Estimated by a model fitted to DFT

hexagonal BN, Sb substituting for B as a nearest neighbour of a single Li interstitial by ML-estimated HSE06 => binding energy for Sb_B(-1) + Li_i(0) → Sb_B–Li_i(-1) 3.61 eV